Estimates, from a fitted model

Columns: ML-estimated elastic constant C11 [GPa]; ML-estimated compression modulus [gigapascals]; ML-estimated thermal conductivity [W m⁻¹ K⁻¹]; ML-estimated volume per atom [Å³]
V$_{0.096}$W$_{0.904}$, 499, 300, 120, 15.60
Zn$_{0.97}$Mn$_{0.03}$, 139, 78, 57, 15.05
bromine monochloride (#225), 11.3, 7.6, 1.3, 30.6
Cl$_{2}$CsNa, 38.3, 19, 0.9, 30.5
La2Ti2Se7, 104, 61, 0.57, 23.9
CsEr2Cl7, 40.3, 19, 0.8, 29.9
NiRePd$_{2}$, 324, 230, 39, 13.63
B$_{3}$As$_{6.45}$Se$_{0.55}$, 155, 65, 10, 17.39
Ta$_{0.7}$W$_{0.3}$, 329, 230, 47, 17.36
Fe$_{0.82}$Mn$_{0.18}$, 202, 140, 32, 12.07
Al$_{0.2}$Rh$_{0.8}$, 325, 240, 31, 13.79
Ni$_{2}$FeYb (#225), 153, 120, 22, 14.46
Mg$_{2}$SiGe$_{2}$, 101, 60, 15, 19.70
CrCl, 51, 28, 2.8, 19.60
Al$_{2}$CNi$_{2}$Tb, 225, 140, 22, 14.03
Mn$_{2.43}$Co$_{0.47}$Ca$_{0.12}$Al$_{1.98}$Si$_{3}$O$_{11.64}$Pd$_{0.36}$, 302, 170, 3.7, 10.00
Ba$_{0.75}$Pd$_{0.25}$ (#229), 22.1, 14, 2.1, 46.9
Br$_{0.74}$Cl$_{0.26}$K, 36.6, 16, 2.9, 34.7
K$_{0.96}$Rb$_{0.04}$, 4.16, 3.3, 71, 75.6
V$_{0.62}$Al$_{0.38}$, 225, 140, 12, 14.39
WSn3SF10, 33.6, 21, 1.0, 16.95
Ta$_{0.904}$Se$_{0.096}$, 267, 190, 7.3, 18.12
ScRuI$_{4}$, 43.2, 17, 1.2, 33.7
Pt$_{0.85}$Fe$_{0.15}$, 308, 260, 21, 14.73